Estimates, from a fitted model

Columns: ML-estimated electron affinity [electron-volts]; ML-estimated Young's modulus [GPa]; ML-estimated compression modulus [GPa]
SnH7C2NCl5 3.22, 11, 9.8
Mn0.26Sn1.74N2 3.71, 160, 114
TeI2 4.30, 19, 13.0
Cs9K6Ga2As7 1.14, 19, 17.5
cesium tetrafluoroberyllate (Cs2BeF4) -0.69, 25, 22.4
Ba0.99Sr0.01O (Fm-3m, #225) 0.61, 90, 74
Al0.3Ga0.7CuTe2 3.74, 64, 52
phosphorus pentasulfide (P2S5) 3.61, 21, 10.4
K0.99Rb0.01Br 0.83, 19, 15.1
ScI3 3.81, 24, 13.9
CI2 3.73, 17, 12.0
nitrogen trichloride (NCl3) 3.99, 11, 6.8
potassium auride (KAu) 2.02, 25, 20.3
Pt0.582Hg0.388S2 4.65, 66, 51
LiSr2Al(SnN2)4 (C2/c, #15) 3.25, 150, 113
CsCu 1.72, 11, 8.4